InAl2B28 (Im-3m), one boron and one aluminum atom with their lattice sites swapped, charge: 0 | ML-r²SCAN | energy cost of swapping two nearby atoms: 2.9 eV
CuMoF6 (C222_1) | ML-r²SCAN | shear modulus μ: 25 GPa
K2Sr9Te2PtO3 (P2_1/m), one strontium and one oxygen atom with their lattice sites swapped, charge: 0 | ML-r²SCAN | energy cost of swapping two nearby atoms: 4.6 eV
amorphous Si66La24Ir10 oxynitride with 30% N | ML-r²SCAN+rVV10 (remark: a learned potential made the glass) | ΔEf: -2.5 eV per atom
C2/m SrBi2O4(100) on P-1 Te3SeO8(001) | ML-r²SCAN+rVV10 (remark: this method failed a lab check) | separation work: 0.3 J/m²
titanium (P6_3/mmc), dilute Sb impurity | ML-r²SCAN | solution energy E_sol (elemental solute reference): -1.3 eV
P-4m2 AlGaAs2 (100) [zincblende (110)]/I-42d CuGaTe2 (110) heterointerface | ML-r²SCAN+rVV10 with HSE06 band edges | valence band offset Ev(AlGaAs2) − Ev(CuGaTe2): -0.3 eV
GaAg9Ge2 (Pmmn), Ag and Ge on each other's sites, charge: 0 | ML-r²SCAN | energy cost of swapping two nearby atoms: -0.1 eV
Ag3In on c-BN(110) | ML-r²SCAN | interface energy: 3.6 J/m²
Ba2MgMoO6 (P63mc), neutral O vacancy, O-rich | ML-r²SCAN+U | formation energy E_f: 4.6 eV
Ni3Ga/a-SiO2 interface | ML-r²SCAN (remark: a learned potential made the glass) | W_sep (unrelaxed): 0.4 J/m²
a-YTiTaOx (Y:Ti:Ta = 75:15:10) | ML-r²SCAN+rVV10 (remark: a learned potential made the glass) | mass density: 5.4 g/cm^3